Estimates, from a fitted model

For each compound: ML-estimated compressional wave velocity [km/s]; ML-estimated linear expansion coefficient [10⁻⁶/K]; ML-estimated heat of formation [eV/at.]; ML-estimated volume per atom [Å³ per atom]; ML-estimated thermal conductivity [W m⁻¹ K⁻¹]
AuCs6Hf3I21, 1.96, 34, -1.3, 43.2, 0.325
LaNbRh, 4.00, 9, -0.45, 21.3, 8.8
Os5B2.2As0.8, 5.3, 6.7, -0.10, 12.06, 12.0
MgAg2, 3.81, 23, -0.15, 17.73, 190
Ni4Sn1.8Sb10.2, 4.20, 13, -0.20, 22.8, 18.7
Cu2.83Li0.17SbSe4, 3.82, 10, -0.26, 22.7, 2.10
Ti2InCl0.94O0.06, 4.88, 15, -0.9, 18.51, 2.33
CuGa2O4, 6.8, 7.9, -1.9, 10.30, 6.2